Properties predicted by machine learning for real and hypothetical materials

formula, theory, remark, mass density [g/cm3]
non-crystalline (Si0.76Ge0.24)O2, ML-r²SCAN+rVV10, a learned potential made the glass, 2.57